| Compound | Symmetry | System | Method | Remark | Result |
|---|---|---|---|---|---|
| Sn2IrO6 | P42/mnm | - | ML-hybrid DFT (HSE06) | - | predicted band gap 1.54 eV |
| Dy2ZnSbS5 | Cmc21 | - | ML-hybrid DFT (HSE06) | 4f levels left out | predicted band gap 0.00 eV |
| Zn4Se3S | R3m | Dy on Zn's site, in the growth that favours it most | ML-r2SCAN with HSE06 band edges | further charges may be stable | formation energy with Fermi level in mid gap 0.99 eV |
| InGaP2S8 | P222 | - | ML-r2SCAN and r2SCAN+rVV10 | - | static dielectric constant 5.61 |
| tetragonal TiAl3(101) on trigonal Si3N4(10-10) | - | - | ML-r2SCAN+rVV10 with HSE06 band edges | this method failed a lab check | electron barrier 3.59 eV |
| Zr2Cu/diamond(110) metal-semiconductor junction | - | - | ML-r2SCAN with HSE06 band edges | this method failed a lab check | electron barrier 4.36 eV |
| InP/In0.3125Al0.125Ga0.5625Sb heterostructure on a (001) GaSb substrate | - | - | ML-HSE06 + SOC | this method failed a lab check | electron barrier from the first layer into the second 0.50 eV |
| Li2WS4 | P-42m | - | ML-r2SCAN+rVV10 | - | mean lattice thermal conductivity with one isotope of each element at 300 K by the Boltzmann equation in r2SCAN 2.83 W/(m K) |
| Sn5AgTe4 | I4/m | (001)-oriented surface | ML-RPBE | - | adsorption energy of H by RPBE 0.55 eV |
| InSbS4 | I-4 | interstitial sulfur diffusion, path: the easiest | ML-r2SCAN+rVV10 on a learned potential's paths | - | migration barrier 0.75 eV |
| Zn2Pt3O8 | I4/mmm | - | ML-r2SCAN+U | - | formation energy -0.92 eV per atom |
| (Nb2O5)0.79(Al2O3)0.21 glass | - | - | ML-r2SCAN+rVV10 | a learned potential made the glass | density 4.05 g/cm³ |